Formula; Symmetry; System; Theory; Remark; Result
RbBa₂Cr₂F₁₁; I4/mmm; -; ML-r²SCAN+U; -; shear modulus μ 19.4 GPa
non-crystalline (TiO₂)₀.₆₅₈(Ta₂O₅)₀.₂₉₅(Bi₂O₃)₀.₀₄₇; -; -; ML-r²SCAN with HSE06's shift; "a learned potential made the glass; this method failed a lab check"; predicted optical band gap Eg from the Tauc plot 4.14 eV
ordered Ba₃Sb₀.₅P₁.₅; I4̄2d; -; ML-r²SCAN+rVV10; -; formation energy -1.24 eV atom⁻¹
non-crystalline Al₀.₆₇Si₀.₂₉Zr₀.₀₄O₀.₉₅₈N₀.₄₇₂; -; -; ML-r²SCAN with HSE06's shift; "a learned potential made the glass; this method failed a lab check"; predicted optical band gap Eg from the Tauc plot 4.56 eV
amorphous Ti44Hf43Zr8Al5 oxide; -; -; ML-r²SCAN+rVV10; a learned potential made the glass; formation energy E_f -3.51 eV atom⁻¹
HfIr₃/O-terminated diamond(110) stack; -; -; ML-r²SCAN with HSE06 band edges; this method failed a lab check; φBn 3.61 eV
Ca₃WN₄; Pm; -; ML-r2SCAN meta-GGA; -; shear modulus μ 34.2 GPa
C₃₀H₄₁RbO₆Si; R3m; -; ML-r²SCAN+rVV10; -; average electron effective mass 9.1 mₑ
Y3Zn4Te9Pd2; P21/m; -; ML-r2SCAN meta-GGA; -; formation energy -0.92 eV atom⁻¹
Nb₂MnCoSi₂; Pmc2₁; -; ML-r2SCAN meta-GGA; -; predicted band gap 0.00 eV
MnFe6Co; R-3m; -; ML-r2SCAN meta-GGA; -; bare plasma frequency ωpl 5.05 eV
cubic strontium fluoride (110) on top of orthorhombic sodium pentasulfide (110); -; -; ML-r²SCAN+rVV10 with HSE06 band edges; -; barrier height for holes going from SrF₂ to Na₂S₅ -4.15 eV
Sm₃Er₂Pt₂Sn; I4̄2m; (112) facet; ML-r2SCAN meta-GGA; -; specific surface energy 1.07 J/m²
P2/c InNbO4(110) on R3m InSe(0001); -; -; ML-r²SCAN+rVV10; this method failed a lab check; ideal work of separation 0.30 J/m²
interface of BiSc₀.₇₅In₀.₂₅O₃ with Y₀.₅Bi₀.₅ScO₃, strained to KNbO₃ (001); -; -; an ML model of a dielectric-dependent hybrid with spin–orbit coupling; this method failed a lab check; barrier height for holes going from BiSc₀.₇₅In₀.₂₅O₃ to Y₀.₅Bi₀.₅ScO₃ -0.04 eV
YZn₃As₃; Ama2; (110) facet, from the bulk band edges; ML-HSE06 hybrid DFT; -; E_vac − E_VBM 4.62 eV